Surrogate-model predictions

According to ML-hybrid DFT (HSE06), the Sn-Ta pair (Sn_Zn–Ta_Zn) in B4 ZnO has a binding energy (positive if they attract) (Sn_Zn(+2) + Ta_Zn(+3) → Sn_Zn–Ta_Zn(+5)) of -2.21 eV. At the estimated hybrid DFT (HSE06) level, the In-Li pair (In_Al–Li_Al) in wurtzite AlN shows a binding energy (positive if they attract) (In_Al(0) + Li_Al(-1) → In_Al–Li_Al(-1)) of 0.05 eV. According to ML-hybrid DFT (HSE06), the S-Sc pair (S_F–Sc_Ca) in fluorite CaF2 has a binding energy (positive if they attract) (Fermi level at mid-gap) of 1.46 eV. According to ML-hybrid DFT (HSE06), the Li-vacancy pair (Li_Ge–V_O) in α-quartz GeO2 (space group P3_121) has a binding energy (positive if they attract) (between neutral defects) of 4.28 eV. According to estimated hybrid DFT (HSE06), the Hf-Zn pair (Hf_Y–Zn_Y) in cubic Y2O3 has a binding energy (positive if they attract) (Hf_Y(+1) + Zn_Y(0) → Hf_Y–Zn_Y(+1)) of 0.28 eV. According to estimated hybrid DFT (HSE06), the Cl-K pair (Cl_i–K_i) in bixbyite In2O3 has a binding energy (positive if they attract) (Fermi level at mid-gap) of -0.13 eV. At the estimated hybrid DFT (HSE06) level, the Ge-Mg pair (Ge_Ti–Mg_Ti) in anatase TiO2 shows a binding energy (positive if they attract) (Fermi level at the host's own trapped hole's level) of 0.25 eV. According to ML-predicted hybrid DFT (HSE06), the Nb-Ni pair (Nb_La–Ni_i) in A-La2O3 has a binding energy (positive if they attract) (Nb_La(+2) + Ni_i(+1) → Nb_La–Ni_i(+3)) of 0.29 eV. At the surrogate hybrid DFT (HSE06) level, I on O's site next to Te on O's site in monoclinic ZrO2 (space group P21/c) shows a binding energy (positive if they attract) (I_O(+1) + Te_O(0) → I_O–Te_O(+1)) of 0.6 eV. According to estimated hybrid DFT (HSE06), the Cu-Ni pair (Cu_i–Ni_i) in monoclinic Ga2O3 has a binding energy (positive if they attract) (Cu_i(+1) + Ni_i(0) → Cu_i–Ni_i(+1)) of 0.39 eV. According to ML-hybrid DFT (HSE06), the P-N pair (P_C–N_i) in cubic diamond (C) has a binding energy (positive if they attract) (P_C(0) + N_i(-1) → P_C–N_i(-1)) of 1.56 eV. At the estimated hybrid DFT (HSE06) level, Re on Si's site next to interstitial K in alpha-quartz SiO2 (space group P3221) shows a binding energy (positive if they attract) (Re_Si(-1) + K_i(-1) → Re_Si–K_i(-2)) of 0.61 eV. At the estimated hybrid DFT (HSE06) level, the Hf-Na pair (Hf_Ga–Na_Ga) in wurtzite GaN (space group P6_3mc) shows a binding energy (positive if they attract) (between neutral defects) of 3.32 eV. At the surrogate hybrid DFT (HSE06) level, the Ca-P pair (Ca_Al–P_Al) in alpha-Al2O3 shows a binding energy (positive if they attract) (Ca_Al(+1) + P_Al(+2) → Ca_Al–P_Al(+3)) of 0.05 eV. At the surrogate hybrid DFT (HSE06) level, the vacancy-Fe pair (V_Se–Fe_i) in 2H-WSe2 shows a binding energy (positive if they attract) (v_Se(0) + Fe_i(+1) → v_Se–Fe_i(+1)) of 1.3 eV. According to ML-estimated hybrid DFT (HSE06), the Ti-vacancy pair (Ti_Ga–V_Zn) in InGaZnO4 (space group P2/m) (chemically ordered alloy) has a binding energy (positive if they attract) (between neutral defects) of 2.42 eV.